Estimates, from a fitted model

# ML-estimated band gap [electron-volts]; ML-estimated Debye temperature [K]; ML-estimated mean atomic volume [Å³ per atom]; ML-estimated linear thermal expansion coefficient [ppm/K]; ML-estimated formation enthalpy [eV/at.]
LiN2Ta: 1.94 442 10.3 12.7 -1.21
Cu6Si6S24H12: 3.21 309 17.6 12.1 -0.47
Tl2Sn(PS3)2 (space group P-3): 2.25 166 25 19.1 -0.41
Al3PrS6: 2.89 341 21 11.7 -1.64
Ca0.99In0.01O: 6.69 644 13.9 13.0 -3.28
Ho2O5Ti (space group Pnma, No. 62): 3.95 446 13.4 8.0 -3.74
Cu2GeSe0.3S2.7: 1.54 314 18.9 9.7 -0.37
Ga2MgS6Si: 3.68 320 21 8.9 -1.11